Values estimated by a neural network (not calculations)

1. K2Pb2Se3 [C2/c], Se monovacancy: ML-r²SCAN+rVV10 with HSE06 band edges (remark: further charges may be stable) (1+/0) defect level above the top of the valence band 0.99 eV
2. magnesium germanium nitride [I-42d], Pt dopant on a Mg site: ML-hybrid DFT (HSE06) (remark: further charges may be stable) (1+/0) defect level above the top of the valence band 1.62 eV
3. Ag2CdSnSe3S [Cm], I on Se's site: ML-hybrid DFT (HSE06) (remark: further charges may be stable) (1+/0) defect level above the top of the valence band 0.83 eV
4. barium magnesium disilicate [P-421m], N dopant on a Si site: ML-hybrid DFT (HSE06) (remark: further charges may be stable) (1+/0) defect level above the top of the valence band 2.36 eV